Machine-learning estimates (not simulated directly)

| Formula | Symmetry | System | Functional | Remark | Result |
|---|---|---|---|---|---|
| ZnP2O4 | P21/c | Vac_O, in the growth that favours it most | ML-r²SCAN with HSE06 band edges | further charges may be stable | E_form (EF at midgap) 1.69 eV |
| Fe2Pd9In (101) surface | P4/mmm | - | ML-DFT-r2SCAN | - | surface energy σ 1.75 J/m2 |
| Ba3BePdO6 | Pnnn | - | ML-DFT-r2SCAN | - | predicted E_gap 1.94 eV |
| LiSmO2 | R-3 | - | ML-DFT-r2SCAN | without LO-TO splitting | highest optical phonon frequency at Γ 618 cm^-1 |
| Cu3Al7O12 | P-31m | - | ML-DFT-r2SCAN | - | E_form -2.72 eV/atom |
| ScAl2Sn | I4/mmm | - | ML-DFT-PBEsol | - | shear modulus μ 57 GPa |
| FeCuTcSb2O8 | Pm | - | ML-r²SCAN+U | - | shear modulus μ 42.4 GPa |
| Ti3SrAl2O | Fd-3m | aluminum–strontium anti-site defect pair, charge: 0 | ML-DFT-r2SCAN | - | swap energy ΔE_swap for two nearby atoms 2.71 eV |
| a-SnSiS (atomic ratio Sn:Si:S = 11:23:66) | - | - | ML-r²SCAN with HSE06's shift | a learned potential made the glass; this method failed a lab check | predicted Tauc gap 2.24 eV |
| gold | Fm-3m | dilute Ni impurity | ML-DFT-r2SCAN | - | dissolution energy from the elemental solute 0.54 eV |
| a-Si–B–Zr–Al–O–N (18.1 at.% Si, 15.1 at.% B, 3 at.% Zr, 1.5 at.% Al, 52.3 at.% O and 10 at.% N) | - | - | ML-DFT-r2SCAN | a learned potential made the glass | εs 5.04 |
| TlTaS3 | Pnma | Pb_Tl | ML-DFT-HSE06 | further charges may be stable | charge-state transition level (+/0) referenced to the VBM 1.08 eV |
| Mn3FeNiSi5 | P63/mmc | - | ML-DFT-r2SCAN | - | bulk elastic modulus 183 GPa |
| amorphous SiO2/HfO2 with a mixed-oxide dipole layer (75% Sc, 25% Pr) | - | - | ML-DFT-r2SCAN | a learned potential made the glass; this method failed a lab check; the HfO2 is largely crystalline | shift in threshold voltage -0.268 V |
| HfNiCuIn (110) surface | F-43m | - | ML-DFT-r2SCAN | - | surface energy σ 1.74 J/m2 |
| Fr2NaGdBr6 | P21 | - | ML-r²SCAN+rVV10 | - | effective mass of holes 3.5 mₑ |
| a-Al24.7Hf7.9Ti4.9O62.5 | - | - | ML-r²SCAN+rVV10 | a learned potential made the glass | formation energy -3.36 eV/atom |
| film of WRh3 on 4H-SiC(000-1) | - | - | ML-DFT-r2SCAN | - | interfacial energy 0.51 J/m2 |
| Gd2YSc3Ag3Au3O12 | C2/c | - | ML-r²SCAN+rVV10 | - | predicted E_gap 2.30 eV |
| FeBeSi | I4mm | Vac_Be^×, Be-rich | ML-DFT-r2SCAN | - | energy of formation 1.07 eV |
| PmScGeO5 | P21/c | - | ML-DFT-r2SCAN | 4f levels left out | predicted E_gap 4.53 eV |
| C9H10O4 | P-1 | - | ML-r²SCAN+rVV10 | - | CBM effective mass 6.1 mₑ |
| Mo | Im-3m | dilute Sn solute | ML-DFT-r2SCAN | - | dissolution energy from the elemental solute 0.58 eV |
| BaMg2P2 | P-3m1 | Pr_Ba | ML-r²SCAN+rVV10 with HSE06 band edges | further charges may be stable; 4f levels left out | charge-state transition level (+/0) referenced to the VBM 1.72 eV |